Values estimated by a neural network for possibly hypothetical materials (not calculations)

## Ba2Sr3CaMg6Cu [P4mm]
ML-DFT-r2SCAN results
ε_2^inter(2 eV): 10.8

## Ti₃Mn₆FeCu₂Rh₁₁ [Pmmm]
ML-DFT-r2SCAN results
ε_2^inter(1.25 eV): 36.2